Surrogate-model predictions

YGe3(010)/LaInO3(100)
functional: ML-predicted r2SCAN+rVV10
remark: this method failed a lab check: work of separation
interface separation energy: 2.34 J/m²

I4/mcm Ni2B(110) on Fd-3m PrPt2(111)
functional: ML-predicted r2SCAN+rVV10
interface separation energy: 3.58 J/m²

Ni3Si(110)/LaZn(100)
functional: ML-predicted r2SCAN+rVV10
interface separation energy: 3.77 J/m²

trigonal SiO2(01-11)/Sn2S3(001)
functional: ML-predicted r2SCAN+rVV10
interface separation energy: 0.7 J/m²

RbI(100)/ferroelectric orthorhombic ZrO2(100)
functional: ML-predicted r2SCAN+rVV10
interface separation energy: 0.45 J/m²

PaAs(100)/CuGaSe2(110)
functional: ML-predicted r2SCAN+rVV10
remark: this method failed a lab check: work of separation
interface separation energy: 1.26 J/m²

LaGa2(10-12)/TaN(10-10) [P-6m2]
functional: ML-predicted r2SCAN+rVV10
interface separation energy: 1.72 J/m²

Nb(110)/CaSnF6(01-12)
functional: ML-predicted r2SCAN+rVV10
remark: this method failed a lab check: work of separation
interface separation energy: 1.8 J/m²

hexagonal MoS2(0001)/AlAsO4(0001)
functional: ML-predicted r2SCAN+rVV10
interface separation energy: 0.34 J/m²

Pm-3m YMg(110) on Fm-3m LaS(100)
functional: ML-predicted r2SCAN+rVV10
interface separation energy: 1.12 J/m²

VB2(10-11)/V2C(110)
functional: ML-predicted r2SCAN+rVV10
interface separation energy: 4.77 J/m²

ZrAl3(001)/c-BN(100)
functional: ML-predicted r2SCAN+rVV10
remark: this method failed a lab check: work of separation
interface separation energy: 2.98 J/m²